Rough figures, taken from calculations and perturbed at random

At the approximate HSE06 level, a lanthanum–niobium defect pair (La_Zr–Nb_Zr) in monoclinic zirconia in P2_1/c, #14 shows a binding energy (positive if they attract) (La_Zr(-1) + Nb_Zr(0) → La_Zr–Nb_Zr(-1)) of -0.21 eV.
At the approximate HSE06 level, an arsenic–vacancy defect pair (As_N–V_Ga) in wurtzite gallium nitride in P6_3mc, #186 (remark: As_N–v_Ga(0) can rearrange into a lower defect; As_N–v_Ga can rearrange into a lower defect) shows a binding energy (positive if they attract) (between neutral defects) of 4.02 eV.
According to approximate HSE06, a nitrogen–silicon defect pair (N_O–Si_Ga) in IGZO (InGaZnO4) in P2/m, #10 (alloy with ordered site occupancy) has a binding energy (positive if they attract) (N_O(-1) + Si_Ga(+1) → N_O–Si_Ga(0)) of 0.94 eV.
At the approximate HSE06 level, a gallium–vacancy defect pair (Ga_Al–V_Al) in wurtzite aluminum nitride in P6_3mc, #186 (remark: Ga_Al–v_Al can rearrange into a lower defect; v_Al can rearrange into a lower defect) shows a binding energy (positive if they attract) (Fermi level at the valence band's top) of 0.1 eV.
According to approximate HSE06, a carbon–tungsten defect pair (C_O–W_Hf) in monoclinic hafnium oxide in P2_1/c, #14 (remark: C_O–W_Hf can rearrange into a lower defect) has a binding energy (positive if they attract) (C_O(+1) + W_Hf(+1) → C_O–W_Hf(+2)) of 1.81 eV.
According to approximate HSE06, B on Si's site next to C on Si's site in 4H-SiC in P63mc has a binding energy (positive if they attract) (B_Si(-1) + C_Si(0) → B_Si–C_Si(-1)) of -0.12 eV.
At the approximate HSE06 level, a carbon–copper defect pair (C_As–Cu_Ga) in zinc-blende gallium arsenide shows a binding energy (positive if they attract) (C_As(-1) + Cu_Ga(-1) → C_As–Cu_Ga(-2)) of -0.4 eV.
At the approximate HSE06 level, a vacancy of Sn next to interstitial H in rutile SnO2 in P42/mnm (remark: v_Sn–H_i can rearrange into a lower defect; v_Sn(-4) may not be converged; v_Sn can rearrange into a lower defect) shows a binding energy (positive if they attract) (v_Sn(-4) + H_i(+1) → v_Sn–H_i(-3)) of 3.64 eV.
According to approximate HSE06, interstitial H next to interstitial O in α-Al2O3 in R-3c (remark: the host may rearrange around H_i–O_i(+3); the host may rearrange around O_i(+2)) has a binding energy (positive if they attract) (Fermi level at the valence band's top) of -0.24 eV.
At the approximate HSE06 level, a germanium–iron defect pair (Ge_Si–Fe_i) in diamond cubic silicon shows a binding energy (positive if they attract) (between neutral defects) of -0.35 eV.
At the approximate HSE06 level, a vacancy of Ge next to interstitial Li in diamond-cubic Ge in Fd-3m (remark: the atom fills the vacancy) shows a binding energy (positive if they attract) (v_Ge(-3) + Li_i(+1) → v_Ge–Li_i(-2)) of 1.05 eV.
At the approximate HSE06 level, a carbon–silicon defect pair (C_N–Si_B) in h-boron nitride in P6_3/mmc, #194 shows a binding energy (positive if they attract) (C_N(0) + Si_B(+1) → C_N–Si_B(+1)) of 0.34 eV.